Estimated by a model fitted to DFT

Compound & Symmetry & System & Method & Result \\
\hline
m-HfO$_{2}$ & - & complex formed by an iron interstitial defect and niobium incorporated on the hafnium sublattice & estimated HSE & binding energy (isolated defects minus complex) for (Nb$_{Hf}$–Fe$_{i}$)$^{3+}$ formed from Nb$_{Hf}^{+}$ + Fe$_{i}^{2+}$ -0.23 eV \\
α-Al$_{2}$O$_{3}$ & - & complex formed by a lithium interstitial defect and a chlorine interstitial defect & ML-estimated HSE & binding energy (isolated defects minus complex) for neutral pair from neutral constituents 4.43 eV \\
beta-SiC & - & complex formed by a cobalt interstitial defect and boron incorporated on the silicon sublattice & ML-predicted HSE & binding energy (isolated defects minus complex) for (B$_{Si}$–Co$_{i}$)$^{+}$ formed from B$_{Si}^{-}$ + Co$_{i}^{2+}$ 2.13 eV \\
alpha-quartz SiO$_{2}$ & P3$_{2}$21, no. 154 & complex formed by a sodium interstitial defect and magnesium incorporated on the silicon sublattice & estimated HSE & binding energy (isolated defects minus complex) for neutral pair from neutral constituents 6.93 eV \\
GaN & - & complex formed by manganese incorporated on the gallium sublattice and germanium incorporated on the gallium sublattice & ML-predicted HSE & binding energy (isolated defects minus complex) for neutral pair from neutral constituents 2.12 eV \\
Si & - & complex formed by a vanadium interstitial defect and a manganese interstitial defect & surrogate HSE & binding energy (isolated defects minus complex) for (Mn$_{i}$–vanadium$_{i}$)$^{+}$ formed from Mn$_{i}^{0}$ + vanadium$_{i}^{+}$ 1.11 eV \\
beta-Ga$_{2}$O$_{3}$ & - & complex formed by interstitial oxygen and a fluorine interstitial defect & surrogate HSE & binding energy (isolated defects minus complex) for (F$_{i}$–O$_{i}$)$^{-}$ formed from F$_{i}^{-}$ + O$_{i}^{0}$ 0.53 eV \\
zinc blende SiGe & F$\bar{4}$3m, no. 216 & complex formed by scandium incorporated on the silicon sublattice and sulfur incorporated on the germanium sublattice, an ordered alloy & ML-predicted HSE & binding energy (isolated defects minus complex) for (S$_{Ge}$–Sc$_{Si}$)$^{-}$ formed from S$_{Ge}^{0}$ + Sc$_{Si}^{-}$ 1 eV \\